Q: What does ML-r²SCAN+rVV10 give for C13H9NO5 (P-1, triclinic)?
A: The electron effective mass is 7 m₀.